Surrogate-model predictions

Fm-3m LaN(100) on Pnma BaCO3(101) | ML-r2SCAN+rVV10 | work per unit area to separate the interface into two free surfaces 0.69 J/m^2
P63/mmc Nb4AlC3 (0001)/Fm-3m Pb (111) | ML-r2SCAN+rVV10 | work per unit area to separate the interface into two free surfaces 2.51 J/m^2
P6422 TaSi2 (10-10)/P4/mbm Nb3B2 (100) | ML-r2SCAN+rVV10 | work per unit area to separate the interface into two free surfaces 4.9 J/m^2
Pd (001) bonded to Si-ended Mo5Si3 (110) | ML-r2SCAN+rVV10 (remark: this method has passed no lab check, and failed one on pairs that react) | reversible work per unit area to separate the interface into two free surfaces 4.12 J/m^2
P63/mmc Nb4AlC3 (0001)/P-62m Pd2Si (11-21) | ML-r2SCAN+rVV10 | work per unit area to separate the interface into two free surfaces 3.95 J/m^2
Pm-3m ZrRh3 (111)/P42/mnm ZnF2 (101) | ML-r2SCAN+rVV10 (remark: this method failed a lab check: work of separation) | work per unit area to separate the interface into two free surfaces 1.53 J/m^2
P63mc AlN(10-10) on Pna21 ZnGeN2(100) | ML-r2SCAN+rVV10 | work per unit area to separate the interface into two free surfaces 4.18 J/m^2
Sc (0001) bonded to brookite-type TiO2 (110) | ML-r2SCAN+rVV10 (remark: this method failed a lab check: a work of adhesion's change between two substrates) | reversible work per unit area to separate the interface into two free surfaces 3.55 J/m^2
P-43m Cu3NbS4 (110)/Pna21 ZnSiN2 (010) | ML-r2SCAN+rVV10 | work per unit area to separate the interface into two free surfaces 0.85 J/m^2
I41/a BaAu2O4 (112)/F-43m YPtSb (110) | ML-r2SCAN+rVV10 | work per unit area to separate the interface into two free surfaces 3.68 J/m^2
Pbcn W2C(010) on C2/m MgV2O6(001) | ML-r2SCAN+rVV10 (remark: this method failed a lab check: work of separation) | work per unit area to separate the interface into two free surfaces 2.47 J/m^2
P-3m1 Ag2BaS2(10-11) on Cmcm AgCuS(100) | ML-r2SCAN+rVV10 | work per unit area to separate the interface into two free surfaces 0.51 J/m^2